# Predictions of a model fitted to DFT for real and hypothetical materials (not simulated directly)

Sr2ScCuSn4 [No. 38] by ML-r²SCAN -> estimated band gap 0.0 eV
Be3ThMo2N6 [No. 8] by ML-r²SCAN -> estimated band gap 0.8 eV